Estimates for ideal, clean interfaces

Calculations on the In(001)/AlInN2(110) [wurtzite (10-10)] interface with ML-predicted r2SCAN+rVV10 (remark: this method failed a lab check: work of separation) yield a work of separation of 1.41 J/m².
With ML-predicted r2SCAN+rVV10, we obtain for the CuInTe2(103)/LiF(100) interface a work of separation of 0.13 J/m².
With ML-predicted r2SCAN+rVV10, we obtain for the WSi2(101)/YGe3(021) interface a work of separation of 2.2 J/m².
Calculations on the NbRu(110)/Zr2InN(0001) interface with ML-predicted r2SCAN+rVV10 yield a work of separation of 4.47 J/m².
Calculations on the PrMg(111)/AlAsO4(0001) interface with ML-predicted r2SCAN+rVV10 (remark: this method failed a lab check: work of separation) yield a work of separation of 2.72 J/m².
Calculations on the NdZn(110)/Lu2Ti2O7(110) interface with ML-predicted r2SCAN+rVV10 (remark: this method failed a lab check: work of separation) yield a work of separation of 1.34 J/m².
Calculations on the Ti2AlN(0001)/YNi2(111) interface with ML-predicted r2SCAN+rVV10 yield a work of separation of 3.7 J/m².
Calculations on the SrBiO3(010)/BaZrO3(110) interface with ML-predicted r2SCAN+rVV10 yield a work of separation of 2.39 J/m².
With ML-predicted r2SCAN+rVV10, we obtain for the MgWO4(010)/TlSbTe2(0001) interface a work of separation of 0.22 J/m².
With ML-predicted r2SCAN+rVV10, we obtain for P6/mmm CoSn(20-21) on Pm-3m LaZn(110) a work of separation of 2.4 J/m².
With ML-predicted r2SCAN+rVV10, we obtain for the SrHg(110)/CrB(010) interface a work of separation of 2.05 J/m².
With ML-predicted r2SCAN+rVV10, we obtain for Ru(0001)/YB2(10−11) (aluminium diboride structure) (remark: this method has passed no lab check, and failed one on pairs that react) a work of separation of 3.93 J/m².
Calculations on the InBi(001)/IrO2(110) interface with ML-predicted r2SCAN+rVV10 yield a work of separation of 1.83 J/m².
With ML-predicted r2SCAN+rVV10, we obtain for the HfMo2(111)/InSb(111)B interface (remark: this method failed a lab check: work of separation) a work of separation of 3.3 J/m².
Calculations on the B13C2(01-12)/NaMgF3(001) interface with ML-predicted r2SCAN+rVV10 (remark: this method failed a lab check: work of separation) yield a work of separation of 1.63 J/m².
With ML-predicted r2SCAN+rVV10, we obtain for the hexagonal Co(10-11)/SmRh(110) interface a work of separation of 3.28 J/m².
With ML-predicted r2SCAN+rVV10, we obtain for W(110) on SrMoO4(112) (scheelite structure) (remark: this method failed a lab check: a work of adhesion's change between two substrates) a work of separation of 1.2 J/m².
With ML-predicted r2SCAN+rVV10, we obtain for the LaMg3(111)/V6C5(0001) interface a work of separation of 3.29 J/m².
With ML-predicted r2SCAN+rVV10, we obtain for the TaTe4(110)/hexagonal MoTe2(0001) interface (remark: this method failed a lab check: work of separation) a work of separation of 0.22 J/m².
With ML-predicted r2SCAN+rVV10, we obtain for CuPd(110)/LaInO3(010) (orthorhombic perovskite structure) (remark: this method failed a lab check: a work of adhesion's change between two substrates) a work of separation of 1.95 J/m².
Calculations on P63/mmc Zr(10-10) on Pnma HfSi(110) with ML-predicted r2SCAN+rVV10 yield a work of separation of 3.39 J/m².
With ML-predicted r2SCAN+rVV10, we obtain for the PrMg2(110)/AgGaSe2(101) interface (remark: this method failed a lab check: work of separation) a work of separation of 2.03 J/m².
With ML-predicted r2SCAN+rVV10, we obtain for the Mo(100)/Bi2Te3(0001) interface (remark: this method failed a lab check: work of separation) a work of separation of 2.51 J/m².
With ML-predicted r2SCAN+rVV10, we obtain for the PtGe(001)/Ru(10-10) interface a work of separation of 3.5 J/m².